Properties predicted by machine learning (not simulated directly):

When the (113) face of Pt4Rh7 (#69) is calculated with ML-r2SCAN meta-GGA, the surface energy σ is 2.09 J m-2.
We ran ML-r2SCAN meta-GGA on the (001) face of TaTiN3 (#73) and found that its surface energy σ is 1.26 J m-2.
We ran ML-r2SCAN meta-GGA on the (011) face of Al24RuTa11 (#5) and found that its surface energy σ is 2.02 J m-2.
We ran ML-r2SCAN meta-GGA on the (210) surface of ORu (Pm-3m) and found that its surface energy σ is 1.42 J m-2.
When the (010) surface of Ca2La3Mg2 (Cmmm) is calculated with ML-r2SCAN meta-GGA, the surface energy σ is 0.62 J m-2.
We ran ML-r2SCAN meta-GGA on the (201) face of Pd3Fe3Zn6Zr2 (#65) and found that its surface energy σ is 1.61 J m-2.
When the (122) face of RhNi5Zr2 (#38) is calculated with ML-r2SCAN meta-GGA, the surface energy σ is 2.28 J m-2.
When the (112) surface of K5Sr10Ga2Pt3 (I-4) is calculated with ML-r2SCAN meta-GGA, the surface energy σ is 0.30 J m-2.
We ran ML-r2SCAN meta-GGA on the (001) surface of Be15PtHf16N32 (P-4m2) and found that its surface energy σ is 1.50 J m-2.
We ran ML-r2SCAN meta-GGA on the (100) face of SnAl4Sb2Te (#82) and found that its surface energy σ is 0.72 J m-2.
We ran ML-r2SCAN meta-GGA on the (101) surface of In2GaAlP4 (I-4) and found that its surface energy σ is 1.01 J m-2.
We ran ML-r²SCAN+rVV10 on the (011) face of ZrP2 (#58) and found that its surface energy σ is 1.34 J m-2.
We ran ML-r2SCAN meta-GGA on the (105) face of Pt3CoZn9Ta8 (#25) and found that its surface energy σ is 2.11 J m-2.
We ran ML-r²SCAN+rVV10 on the (110) face of In4CeAu3 (#229) and found that its surface energy σ is 0.92 J m-2.
When the (10-14) face of Sb2AsTe (#166) is calculated with ML-RPBE, the surface energy σ is 0.05 J m-2.
We ran ML-r²SCAN+rVV10 on the (100) surface of Hg2HfRh3 (P21/m) and found that its surface energy σ is 0.97 J m-2.
We ran ML-r2SCAN meta-GGA on the (001) face of Ru2Ba3S (#59) and found that its surface energy σ is 0.27 J m-2.
We ran ML-r²SCAN+rVV10 on the (110) face of AuLaOTe (#67) and found that its surface energy σ is 0.77 J m-2.
We ran ML-r2SCAN meta-GGA on the (310) surface of Ti3Zr2O (P4132) and found that its surface energy σ is 2.01 J m-2.
We ran ML-r2SCAN meta-GGA on the (111) face of WZr5 (#12) and found that its surface energy σ is 1.79 J m-2.
We ran ML-r2SCAN meta-GGA on the (01-12) surface of KErTe2 (R-3m) and found that its surface energy σ is 0.37 J m-2.
When the (010) face of W2Y3SbO12 (#9) is calculated with ML-r2SCAN meta-GGA, the surface energy σ is 0.88 J m-2.
We ran ML-r2SCAN meta-GGA on the (010) face of NbLiNa2O4 (#13) and found that its surface energy σ is 0.65 J m-2.
When the (001) face of K2C2O4 (#14) is calculated with ML-r²SCAN+rVV10, the surface energy σ is 0.35 J m-2.